Within ML-r2SCAN with hybrid band edges, a Dy0.7Y0.3O0.91N0.39 gate dielectric on GaN (remark: a learned potential made the glass; this method failed a lab check; 4f levels left out) is found to have a conduction-band offset ΔE_c (barrier for electrons) of 0.80 eV.
Within ML-r2SCAN, a film of largely disordered HfFe on Al2O3, interfacial oxygen 4.5 nm⁻² (remark: a learned potential made the glass) is found to have an unrelaxed W_sep of 3.39 J/m².
Within ML-r2SCAN, MgCdTeS (space group I4/mmm) is found to have a bulk modulus B_0 of 45.9 GPa.
TiGa2Sb2 (space group P4/nmm) was studied in ML-r2SCAN, where its estimated band-gap energy equals 0.00 eV.